Estimates, from a fitted model

# ML-estimated total thermal conductivity [W/(m K)]; ML-estimated heat of formation [eV/atom]; ML-estimated modulus of compression [GPa]
cobalt sesquioxide | 17.2 -1.27 236
CsLa(MoSe4)2 | 0.84 -0.90 20.7
BeAl1.98Cr0.02O4 | 28.6 -3.42 243
Hg7H12Cl2 | 1.07 0.02 18.0
Eu2TiTl6Se8 | 0.436 -0.98 31.2
MgGeP2 | 21.5 -0.41 71
Se3VZn | 1.23 -0.73 43.4
K2RbYF6 [P2_1/c] | 1.55 -3.58 31.1
KSn2I5 | 0.416 -0.78 13.7
Sc0.95Er0.05BO3 | 15.3 -3.37 166
K0.95I0.05Br | 2.33 -1.99 15.0
Ti2Ag9As3S16 | 0.305 -0.38 43.0
Mg0.3Zn0.7Se | 4.23 -1.05 59
Rb2NaNdCl6 [Fm-3m] | 0.83 -2.43 19.7
Sc6MoSe3S8 | 2.44 -1.80 69
Cu0.68Ag0.24Li0.06InTe2 [I-42d] | 1.52 -0.34 40.1
Zr1.12Ir0.98Sb0.18Al0.72 | 6.8 -0.95 176
LiGe3AlO8 | 3.39 -2.34 98
NaBiSe2O8 [P2/c] | 1.20 -1.09 58
ZrTiS4 [P2/m] | 3.94 -1.59 42.5
phosphorus heptasulfide | 3.24 -0.29 12.8
TmNiMg [F-43m] | 19.9 -0.31 66
La1.5Gd0.5O3 | 2.49 -3.75 122
Y0.15Tm0.85NiSb | 2.71 -0.97 102
SmCd2N2 | 6.3 -0.57 114
BeGeP2 | 56 -0.36 93
KBiSeO | 0.89 -1.13 39.4
KPb2Br5 | 0.394 -1.23 15.8
Co0.98Ru0.02 | 113 0.00 188
LiLaSe2 | 1.71 -1.95 44.3
Cs2TeI5.7Br0.3 [Fm-3m] | 0.417 -0.90 12.9
LiY0.88Sc0.12F4 [I4_1/a] | 4.86 -4.03 78